| Compound | Symmetry | Theory | Enthalpy of formation [eV/atom] |
|---|---|---|---|
| K4AlAsH6Cl6 | R-3 | ML-r2SCAN+rVV10 | -1.27 |